Rough figures, taken from calculations and perturbed at random.

For the conduction band offset of In0.25Ga0.75N with respect to GaN for the In0.25Ga0.75N/GaN(0001) heterojunction, the approximate r2SCAN value is about -0.5 eV.
Within the approximate HSE06 approximation, the conduction band offset of InAs with respect to GaSb for the InAs/GaSb(001) heterojunction takes the value about -0.8 eV.
What does approximate HSE06 give for the conduction band offset of Ge with respect to Si0.25Ge0.75 of the interface of Ge on Si0.25Ge0.75(001) (remark: the alloy is an ordered stand-in)? about 0.00 eV.
Approximate r2SCAN conduction band offset of InAs with respect to GaSb for the InAs/GaSb(001) heterojunction: about -0.73 eV.
Property: conduction band offset of In0.25Ga0.75N with respect to GaN; system: the In0.25Ga0.75N/GaN(0001) heterojunction; approximate HSE06 value: -0.56 eV.
